Machine-learning estimates, not calculations

Calculations on the rhombohedral SrUO4(01-12)/tetragonal BaO2(001) interface with surrogate r2SCAN+rVV10 yield a work of separation of 0.49 J/m².
Calculations on the tetragonal Y2BiO2(103)/body-centered cubic Li(110) interface with surrogate r2SCAN+rVV10 yield a work of separation of 1.21 J/m².
With surrogate r2SCAN+rVV10, we obtain for the tetragonal AuI(001)/trigonal SnS2(0001) interface a work of separation of 0.22 J/m².
Calculations on the fcc Cu(110)/orthorhombic SrCO3(101) interface with surrogate r2SCAN+rVV10 (remark: this method failed a lab check: work of separation) yield a work of separation of 0.8 J/m².
Calculations on the orthorhombic Au2O3(110)/cubic Co3O4(100) interface with surrogate r2SCAN+rVV10 yield a work of separation of 2.66 J/m².
Calculations on the H-phase Ti2AlN(10-10)/rhombohedral RbDyO2(0001) interface with surrogate r2SCAN+rVV10 (remark: this method failed a lab check: work of separation) yield a work of separation of 0.5 J/m².
Calculations on the cubic VN(100)/cubic RbCl(100) interface with surrogate r2SCAN+rVV10 (remark: this method failed a lab check: work of separation) yield a work of separation of 0.36 J/m².
With surrogate r2SCAN+rVV10, we obtain for the B1 CdO(100)/high-temperature BaSiO3(001) interface a work of separation of 0.67 J/m².